These calculated values have been blurred a little, so none is exact

formula & space group & case & theory & binding energy (positive if they attract) (Al_Hf(-1) + Sr_Hf(-2) → Al_Hf–Sr_Hf(-3)) [eV] \\
\hline
monoclinic hafnium oxide & No. 14 & Al$_\text{Hf}$-Sr$_\text{Hf}$ pair & approximate HSE06 hybrid DFT & 0.44 \\